## amorphous Se52Ba42Li6 oxide
ML-r2SCAN+rVV10 results
remark: a learned potential made the glass
gravimetric density: 4.7 g/cm^3

## CsZnH3 (Cmm2, #35)
ML-r2SCAN+rVV10 results
formation energy: -0.2 eV per atom

## monolayer phosphorene on Fe(110)
ML-r2SCAN+rVV10 results
unrelaxed work of adhesion: 3.9 J/m2

## P-62m TaN(11-20) on P63/mmc MoSe2(0001), fit 2
ML-r2SCAN+rVV10 with HSE06 band edges results
remark: this method failed a lab check
Schottky barrier Φn: 1.3 eV

## ZnBeS2 (I-42d, #122), beryllium self-interstitial, in the growth regime where the defect forms most readily
ML-r2SCAN+rVV10 with HSE06 band edges results
remark: further charges may be stable
defect formation energy at mid-gap: 2.8 eV

## CeZnSbN (P4/nmm, #129)
ML-r2SCAN results
formation energy: -1.0 eV per atom

## largely disordered Be3W in contact with a-Al2O3
ML-r2SCAN results
remark: a learned potential made the glass
unrelaxed W_sep: 3.1 J/m2

## Ti3O2F4 (C2)
ML-r2SCAN+U results
average electron effective mass: 4 m₀